Calculated results with some random noise added

{"compound": "4H-SiC", "system": "substitutional B on the Si site directly beside the C vacancy", "method": "approximate HSE06", "0/-1 thermodynamic level (from VBM) [eV]": 2.57}
{"compound": "corundum (Al2O3)", "system": "C-on-Al substitution and F at a site normally held by O side by side", "method": "approximate HSE06", "remark": "C_Al–F_O can rearrange into a lower defect", "transition level above valence band (+1/0) [eV]": 4.71}
{"compound": "o-HfO2", "space_group": "Pca21", "system": "La on Hf's site next to Y on Hf's site", "method": "approximate HSE06", "remark": "the host may rearrange around La_Hf–Y_Hf(+2); the host may rearrange around La_Hf–Y_Hf(+1)", "energy of the +2/+1 transition above the valence band top [eV]": 0.87}
{"compound": "diamond cubic Si", "space_group": "Fd-3m", "system": "P on Si's site next to P on Si's site", "method": "approximate HSE06", "ε(+2/+1) − E_V [eV]": 0.48}